Q: What does ML-r²SCAN give for Rh4U2Ca12O27 (#174)?
A: The static εr is 19.0.

Q: What does ML-r2SCAN+U and HSE06 give for LuGeO3 (Pnma)?
A: The static εr is 15.7.

Task: estimate the ML-r2SCAN+U and HSE06 result for barium sulfite (#62).
Answer: static εr 9.1

Q: What does ML-r2SCAN and r2SCAN+rVV10 give for NbCs3Se4 (#62)?
A: The static εr is 7.2.

Task: estimate the ML-r²SCAN result for CdGe3P6Br2 (#141).
Answer: static εr 12.4

Task: estimate the ML-r2SCANh result for SnTi15Ca8O40 (#8).
Answer: static εr 25.6

Task: estimate the ML-r2SCAN+U result for NaAcGe2Bi4Mo2O18 (#1).
Answer: static εr 27.2

Task: estimate the ML-r2SCAN, with HSE06's ε∞ result for MnAc2O4 (#138).
Answer: static εr 27.3

Q: What does ML-r²SCAN give for BiCuF6 (Fm-3m)?
A: The static εr is 15.4.

Q: What does ML-r²SCAN give for BeZnPN3 (#36)?
A: The static εr is 9.7.

Q: What does ML-r²SCAN give for Na5YW4O16 (I41/a)?
A: The static εr is 8.0.

Q: What does ML-HSEsol give for AlBe3AsSe3 (#31)?
A: The static εr is 8.0.